A fitted model's guesses for materials that may not exist (not first-principles results).

ML-r2SCAN meta-GGA run on LaMgSbO in P-3 finished: strongest infrared line's intensity = 1323 km/mol
ML-r2SCAN+rVV10 and r2SCAN run on rhombohedral Mg4OSe3 in R3m, no. 160 finished: strongest infrared line's intensity = 1108 km/mol
ML-r2SCAN+rVV10 and r2SCAN run on trigonal Cr(OH)2 in P-3m1, no. 164 finished: strongest infrared line's intensity = 2285 km/mol
ML-r2SCAN meta-GGA run on monoclinic Ba2Sc(PO4)2 in C2/m, no. 12 finished: strongest infrared line's intensity = 2353 km/mol
ML-r2SCAN+rVV10 and PBEsol+U run on monoclinic MnBiTe2Br in C2/m, no. 12 finished: strongest infrared line's intensity = 413 km/mol
ML-r2SCAN meta-GGA run on triclinic BaBiVO5 in P-1, no. 2 finished: strongest infrared line's intensity = 1750 km/mol
ML-r2SCAN meta-GGA run on orthorhombic Zn2TiSiN4 in Pmn21, no. 31 finished: strongest infrared line's intensity = 2215 km/mol
ML-r2SCAN meta-GGA run on tetragonal InPO4 (indium(III) phosphate) in P-42m, no. 111 finished: strongest infrared line's intensity = 1933 km/mol
ML-r2SCAN meta-GGA run on cubic KCa6B4HN8 in Im-3m, no. 229 finished: strongest infrared line's intensity = 7727 km/mol
ML-r2SCAN and HSE06 run on rhombohedral MgHVO4 in R-3, no. 148 finished: strongest infrared line's intensity = 2382 km/mol
ML-r2SCAN and HSE06 run on CuHAsO4 in R-3 finished: strongest infrared line's intensity = 1587 km/mol
ML-r2SCAN+U+rVV10 and PBEsol+U run on orthorhombic KMgBr3 in Pnma, no. 62 finished: strongest infrared line's intensity = 174 km/mol
ML-r2SCAN+rVV10 and r2SCAN run on tetragonal Cs2MgCl4 in I4/mmm, no. 139 finished: strongest infrared line's intensity = 450 km/mol
ML-r2SCAN+rVV10 and r2SCAN run on rhombohedral BTeF in R3m, no. 160 finished: strongest infrared line's intensity = 1120 km/mol
ML-r2SCAN meta-GGA run on trigonal LaBMoO6 in P312, no. 149 finished: strongest infrared line's intensity = 4339 km/mol
ML-r2SCAN meta-GGA run on monoclinic La2HfZr2SeN6 in C2/c, no. 15 finished: strongest infrared line's intensity = 4317 km/mol